Values estimated by a neural network for materials that may not exist (not simulated directly).

compound & space group & case & theory & remark & result \\
\hline
SrAu$_{4}$In & Pnnm & - & ML-r²SCAN & - & ω$_{p}$ 4.64 eV \\
rhombohedral MoS$_{2}$ (0001)/double perovskite Ca$_{3}$WO$_{6}$ (10-1) interface & - & - & ML-r2SCAN+rVV10 & this method failed a lab check & work of separation 0.39 J m⁻² \\
LaRh$_{2}$ contact to Si (111), with Be segregation & - & - & ML-r2SCAN with HSE06 band edges & this method failed a lab check & Schottky barrier to the conduction band 0.61 eV \\
tetragonal TaP (001)/cubic LaPt$_{2}$ (110) interface & - & - & ML-r2SCAN+rVV10 & this method failed a lab check & work of separation 3.84 J m⁻² \\
AgCuCdSiSe$_{4}$ & I-4 & $\mathrm{Hg_{Cd}}$ center & ML-DD-RSH-CAM & further charges may be stable & ε(+/0) − E$_{v}$ 0.10 eV \\
amorphous Si60Ni28Sc12 oxynitride with 19% N & - & - & ML-r2SCAN+rVV10 & a learned potential made the glass & mass density ρ$_{m}$ 3.17 g/cc \\
MgCoGe$_{2}$O$_{6}$ & C2/c & at 300 K & ML-r2SCAN+U & - & isotopically pure lattice thermal conductivity 10.8 W m⁻¹ K⁻¹ \\
Ba$_{2}$ScRh$_{3}$Ga$_{4}$ & R-3m & - & ML-r²SCAN & - & formation energy -0.67 eV atom⁻¹ \\
Zr$_{3}$N & P-3m1 & - & ML-r²SCAN & - & estimated energy gap 0.00 eV \\
Ta$_{3}$Mn$_{2}$CoSi$_{2}$Ge & P4/mmm & (1 0 1) face & ML-r²SCAN & - & E$_{vac}$ − E$_{F}$ 4.39 eV \\
In$_{4}$Al$_{4}$SnSiTe$_{8}$ & P-4 & (1 0 0) face & ML-r2SCAN+rVV10 & - & surface energy per unit area 0.52 J m⁻² \\
non-crystalline In$_{0.43}$B$_{0.24}$Se$_{0.33}$ & - & - & ML-r²SCAN & a learned potential made the glass & static k value 22.6 \\